Learned estimates of DFT results for real and hypothetical materials (not calculations):

formula; method; remark; interfacial work of separation [J m⁻²]
BL MnS2; ML-r2SCAN+rVV10; this method failed a lab check; 0.301
BL PtS; ML-r2SCAN+rVV10; this method failed a lab check; 0.544
BL ZrBr2; ML-r2SCAN+rVV10; this method failed a lab check; 0.250
BL NiTl2S4; ML-r2SCAN+rVV10; this method failed a lab check; 0.384
BL MnSb2S4; ML-r2SCAN+rVV10; this method failed a lab check; 0.329
bilayer Ta2O5; ML-r2SCAN+rVV10; this method failed a lab check; 0.434
BL CdSe; ML-r2SCAN+rVV10; this method failed a lab check; 0.290
bilayer InSiTe; ML-r2SCAN+rVV10; this method failed a lab check; 0.258